monoclinic Pd7Se2 (10-1)/rhombohedral Ba3As2O8 (0001) contact, coincidence cell 2
functional: ML-r2SCAN+rVV10 with HSE06 band edges
remark: this method failed a lab check
Ec − EF at the interface: 3.39 eV

(100) tetragonal Mg3Mn4Rh2O12 surface (P4/m), from the bulk band edges
functional: ML-HSE
ionization energy: 5.44 eV

tetragonal Tb4Mg2Al7Zn3Au4 (P4/nmm)
functional: ML-r²SCAN
bulk elastic modulus: 91 GPa

monoclinic Ca2ZnO3 (C2/c)
functional: ML-r²SCAN
static dielectric constant: 17.9

anosovite-type Ta3N5 (110) covered by rhombohedral KSmS2 (10-14)
functional: ML-r2SCAN+rVV10 with HSE06 band edges
remark: 4f levels left out
band offset VBM(film) − VBM(substrate): -0.08 eV

trigonal BaCu2GeS4 (P3121), nitrogen substituting for sulfur
functional: ML-r2SCAN with HSE06 band edges
remark: further charges may be stable
transition level ε(0/-) measured from the VBM: 0.72 eV

tetragonal SnO2 (100) covered by monoclinic Bi2O3 (10-1)
functional: ML-r2SCAN+rVV10 with HSE06 band edges
band offset VBM(film) − VBM(substrate): 2.03 eV

ScZnSr (Cmcm)
functional: ML-r2SCAN+rVV10
ΔEf: -0.15 eV atom⁻¹